* InFr5Te4 in C2: ML-r²SCAN+rVV10 B0 11.2 GPa
* Sr8Mg8Y7V8O48B in P1: ML-r2SCAN B0 118 GPa
* VO2H2 in P-3m1: ML-r²SCAN+U B0 59 GPa
* Sc3CuN3 in P4/mmm: ML-r²SCAN+rVV10 B0 190 GPa
* BaSrFe4Sb4 in C2/m: ML-r2SCAN B0 48.2 GPa
* Cd2Ag3K in Cmcm: ML-r2SCAN B0 44.1 GPa
* W3Cu3Fe9Ga in Pm-3m: ML-r2SCAN B0 177 GPa
* InBa3Sb3 in Pnma: ML-r²SCAN+rVV10 B0 31.0 GPa
* LiBa2Mg2Al5N8 in P2/m: ML-r2SCAN B0 133 GPa
* HfZrInC in P-3m1: ML-r2SCAN B0 131 GPa
* FeMn4Ti5 in P4/mmm: ML-r2SCAN B0 98 GPa
* BaSb4B in Pnma: ML-r2SCAN B0 33.6 GPa